Ca2Cu2S3 [P63/mmc], (0001) surface, from the bulk band edges by ML-HSE06 → VBM depth below vacuum 5.23 eV
Gd9Y3Ni4 [No. 62] by ML-r2SCAN → Drude plasma frequency 1.38 eV
CoAl(110)/RuSi(110) (caesium chloride structure) stack by ML-r²SCAN+rVV10 (remark: this method failed a lab check) → W_sep 3.85 J/m²
NiSbF5 [P-1] by ML-r²SCAN+U (remark: without LO-TO splitting) → highest optical phonon frequency at Γ 561 cm-1
Y3ZrN4 [Pm-3m] by ML-r2SCAN → shear elastic modulus 145 GPa
Ag2GaGeSe4 [No. 82] by ML-r²SCAN+rVV10 → estimated electronic band gap 0.00 eV
glassy S-Ge-Se-Si (27 at.% Ge, 22 at.% Se and 10 at.% Si, balance S) by an ML model of a learned potential → density (d) 3.05 g/cm³
Ca4B9Sb3H4N16 [I-42m] by ML-r2SCAN (remark: without LO-TO splitting) → highest optical phonon frequency at Γ 2972 cm-1